formula, space group, case, theory, specific surface energy [J/m²]
BaMgRuP, P4/nmm, (111) surface, ML-r2SCAN+rVV10, 0.84
Li2LaYTi3Se10, C2/c, (010) surface, ML-r²SCAN, 0.39